Estimated by a model fitted to DFT

| Compound | Method | Remark | Work of separation [J/m²] |
|---|---|---|---|
| cubic Si(100) covered by tetragonal CuInS2(101) | ML-r2SCAN+rVV10 | - | 1.45 |
| Pb(001) on Nb2C(0001) (anti-CdI2 structure) | ML-r2SCAN+rVV10 | this method has passed no lab check, and failed one on pairs that react | 2.56 |
| hexagonal Zr(10-10) covered by cubic Ni3Ge(110) | ML-r2SCAN+rVV10 | - | 5.06 |
| P6222 NbGe2(0001) on P63/mmc Zr3Al3C5(0001) | ML-r2SCAN+rVV10 | - | 2.66 |
| rhombohedral PdCoO2(0001) covered by orthorhombic TiSi(110) | ML-r2SCAN+rVV10 | - | 4.82 |
| CuZn(110) bonded to C49-type TiSi2(001) | ML-r2SCAN+rVV10 | this method has passed no lab check, and failed one on pairs that react | 2.56 |
| Pm-3m LaMg(110) on R-3m KHoS2(10-14) | ML-r2SCAN+rVV10 | this method failed a lab check: work of separation | 1.21 |
| tetragonal Bi2O2Se(101) covered by orthorhombic Hf3AlN(001) | ML-r2SCAN+rVV10 | this method failed a lab check: work of separation | 2.68 |
| Td-WTe2(001) covered by B27-TiB(210) | ML-r2SCAN+rVV10 | - | 1.06 |
| trigonal Sc2C(0001) covered by hexagonal ScB2(10-11) | ML-r2SCAN+rVV10 | - | 3.05 |
| Rh(111) bonded to zinc blende-type SiC(110) | ML-r2SCAN+rVV10 | this method failed its lab check | 4.02 |
| CrB-type TaB(001) covered by trigonal Ag2F(10-10) | ML-r2SCAN+rVV10 | - | 3.03 |
| cubic YIr2(111) covered by tetragonal CoPt(101) | ML-r2SCAN+rVV10 | - | 3.7 |
| MAX-phase V2GaC(0001) covered by hexagonal Mg(10-10) | ML-r2SCAN+rVV10 | - | 2.83 |
| hexagonal NiSb(10-10) covered by hexagonal Hf(10-10) | ML-r2SCAN+rVV10 | - | 3.36 |
| P6/mmm ScB2(0001) on R3m InSe(0001) | ML-r2SCAN+rVV10 | this method failed a lab check: work of separation | 1.94 |
| rhombohedral SrSn2As2(0001) covered by cubic PdCu3(110) | ML-r2SCAN+rVV10 | - | 1.77 |
| tetragonal CsAgO(110) covered by hexagonal Sc5Si3(10-10) | ML-r2SCAN+rVV10 | this method failed a lab check: work of separation | 2.01 |
| tetragonal SnO2(101) covered by cubic Laves phase PrPt2(111) | ML-r2SCAN+rVV10 | this method failed a lab check: work of separation | 3.67 |
| cubic Nb3Ge(100) covered by bcc Mo(110) | ML-r2SCAN+rVV10 | - | 4.44 |
| hexagonal LaSeF(10-12) covered by hexagonal CaAgAs(10-10) | ML-r2SCAN+rVV10 | - | 1.18 |
| Sr(001) bonded to BaF2(110) | ML-r2SCAN+rVV10 | this method failed a lab check: a work of adhesion's change between two substrates | 0.65 |
| Pm-3m YAg(100) on Fd-3m Ca2Ta2O7(100) | ML-r2SCAN+rVV10 | this method failed a lab check: work of separation | 2.11 |
| monoclinic Ga4GeO8(20-1) covered by tetragonal CoPt(101) | ML-r2SCAN+rVV10 | this method failed a lab check: work of separation | 0.49 |